About these data: all values are estimated by a machine-learned model of the named method and are neither calculated nor measured. Some random noise has been added.

For the Ti_i defect at the buried interface of Er-covered Si(001) (remark: an idealized interface), the segregation energy per dopant atom at the ML-estimated r2SCAN meta-GGA level of theory is -1.03 eV.
According to ML-estimated r2SCAN meta-GGA, the dopant segregation energy for the Fe interstitial at the boundary between Si(111) and a film of HfIr3 (remark: an idealized interface) equals -2.4 eV.
System: Be on the Ge sublattice at the buried interface of Lu5Si3-covered Ge(001) (remark: an idealized interface); functional: ML-estimated r2SCAN meta-GGA; interface segregation energy (referenced to the dopant inside the semiconductor, negative if the best interface site attracts it): -1.03 eV.
For the segregation energy (energy change on moving the dopant from inside the semiconductor to its most stable interface site) of substitutional In on the Ge site placed at the Mo3Ge-on-Ge(001) interface (remark: an idealized interface), ML-estimated r2SCAN meta-GGA yields -1.2 eV.
The ML-estimated r2SCAN meta-GGA data give the interfacial segregation energy for As occupying one Si site placed at the amorphous ErLaO3-on-Si(001) interface (remark: an idealized interface; a learned potential made the glass) as -0.7 eV.
For an interface between ZrB12 and Si(110) containing a single Ni interstitial (remark: an idealized interface), ML-estimated r2SCAN meta-GGA gives the interface segregation energy (referenced to the dopant inside the semiconductor, negative if the best interface site attracts it) as -1.10 eV.
The ML-estimated r2SCAN meta-GGA value of the segregation energy (final minus initial energy as the dopant leaves the semiconductor interior for the best interface site) for an extra Nb atom between lattice sites at the buried interface of YRh (relaxed from COD 2310893)-covered Si(111) (remark: an idealized interface) is -2.5 eV.
Our ML-estimated r2SCAN meta-GGA estimate of the interfacial segregation energy for interstitial Ru placed at the RhGe-on-Si(001) interface (remark: an idealized interface) is about -2.3 eV.
For the Co interstitial at the buried interface of Nb3In-covered Si(111) (remark: an idealized interface), the interfacial dopant segregation energy at the ML-estimated r2SCAN meta-GGA level of theory is -2.6 eV.
Checked the ML-estimated r2SCAN meta-GGA segregation energy (minimum dopant energy over interface sites minus its energy within the semiconductor) for a single N atom replacing Ge at the boundary between Ge(001) and a film of RhGe (MnP type) (remark: an idealized interface) and got about -1.0 eV.
